Rough figures, taken from calculations and perturbed at random

carbon in Fd-3m, #227, Laᵢ migration, diamond-cubic, 3+ charge state | approximate DFT-r2SCAN (remark: In r2SCAN, with 2 unpaired electrons, a form that isn't compact lies up to 1.6 eV below the one that the barrier counts from) | migration barrier in all three dimensions: 2.93 eV
HfO2 in Pca21, C on O's site next to La on Hf's site | approximate DFT-HSE06 | (0/−1) thermodynamic transition level above the valence band edge: 2.78 eV
tantalum carbide in Fm-3m, #225, diffusion of tantalum-site gold via tantalum vacancies, rock-salt | approximate DFT-r2SCAN | migration barrier in all three dimensions: 4.83 eV
4H-silicon carbide in P6₃mc, #186, scandium–carbon complex (Sc_Si–C_Si) | approximate DFT-HSE06 | Eb ((C_Si–Sc_Si) (q = -1) formed from C_Si (q = 0) + Sc_Si (q = -1), energy released on pairing): -0.41 eV
HZO in Pc, #7, tungsten–scandium complex (W_Hf–Sc_Hf), ordered alloy | approximate DFT-HSE06 | (+2/+1) thermodynamic transition level below the conduction band edge: 5.08 eV
cubic Sc2O3 in Ia-3, vacancy of O next to interstitial H | approximate DFT-HSE06 (remark: the atom fills the vacancy) | Eb (EF = Ev + Eg/2, energy released on pairing): 1 eV
disilicon dinitride oxide in Cmc2₁, #36, Mnᵢ migration, orthorhombic, 2+ charge state, unpaired electrons: 5 | approximate DFT-r2SCAN | migration barrier Em in the [0 0 1] direction: 1.41 eV
AlAs in F-43m, W migration by the interstitial mechanism, zinc-blende, charge 0 | approximate DFT-r2SCAN (remark: At the highest saddle the closed shell isn't the lowest electronic state; If the spin changes on the way, to 2 unpaired electrons, the barrier in r2SCAN could be as low as 2.65 eV) | migration barrier in all three dimensions: 2.79 eV
cuprite cuprous oxide, sodium–chlorine complex (Na_Cu–Cl_O) | approximate DFT-HSE06 (remark: Cl_O–Na_Cu(-1) has rearranged away from the named sites) | (+1/−1) thermodynamic transition level below the conduction band edge: 0.73 eV
α-gallium nitride, nitrogen–iron complex (Nᵢ–Fe_Ga) | approximate DFT-HSE06 | Eb ((Fe_Ga–Nᵢ) (q = 0) formed from Fe_Ga (q = 0) + Nᵢ (q = 0), energy released on pairing): 0.81 eV
calcium fluoride in Fm-3m, #225, Gaᵢ migration, fluorite-type, 1+ charge state | approximate DFT-r2SCAN | migration barrier in all three dimensions: 1.66 eV
α-alumina, magnesium–germanium complex (Mg_Al–Ge_Al) | approximate DFT-HSE06 (remark: some electrons of Ge_Al–Mg_Al(-3) may be the host's own; some electrons of Ge_Al–Mg_Al(-4) may be the host's own) | (−3/−4) thermodynamic transition level above the valence band edge: 7.86 eV
diamond cubic silicon in Fd-3m, #227, selenium–antimony complex (Se_Si–Sb_Si) | approximate DFT-HSE06 | (+1/0) thermodynamic transition level above the valence band edge: 0.73 eV
alpha-quartz SiO2 in P3221, Zr on Si's site next to a vacancy of Si | approximate DFT-HSE06 (remark: Zr_Si–v_Si(-4) can rearrange into a lower defect; Zr_Si–v_Si(-4) has rearranged away from the named sites; Zr_Si–v_Si(-4) may not be converged; Zr_Si–v_Si can rearrange into a lower defect; v_Si(-4) may not be converged) | Eb (n-type limit, EF = Ec, energy released on pairing): 0.75 eV
hafnon (hafnium silicate), titanium–lanthanum complex (Ti_Hf–La_Hf) | approximate DFT-HSE06 | (+1/0) thermodynamic transition level above the valence band edge: 0.29 eV
zincblende indium phosphide, vacancy–magnesium complex (V_P–Mg_In) | approximate DFT-HSE06 | Eb ((Mg_In–V_P) (q = 0) formed from Mg_In (q = -1) + V_P (q = +1), energy released on pairing): 0.81 eV